Machine-learning estimates, not calculations

| Crystal | Functional | Remark | W_sep [J/m²] |
|---|---|---|---|
| Nb(110)/ZrSi(111) junction | ML-estimated r2SCAN+rVV10 | - | 3.7 |
| LiGa(111)/monoclinic MoO2(10-1) junction | ML-estimated r2SCAN+rVV10 | - | 1.5 |
| P4/mbm KAlF4(001) on C2/c LiTa3O8(110) | ML-estimated r2SCAN+rVV10 | - | 0.2 |
| Fm-3m Au(110) on P63/mmc SrIn2P2(0001) | ML-estimated r2SCAN+rVV10 | this method failed a lab check: work of separation | 2.2 |